Values estimated by a neural network for known or invented materials (not first-principles results)

Crystal & Symmetry & Case & Functional & E$_{vac}$ − E$_{VBM}$ [eV] \\
\hline
Te3SO12 & P21 & (30-4) surface & ML-DFT (r2SCAN) & 8.10 \\